* As(0001)–1L-Bi2Te3 interface: ML-r²SCAN+rVV10 work of separation without relaxation 0.28 J m-2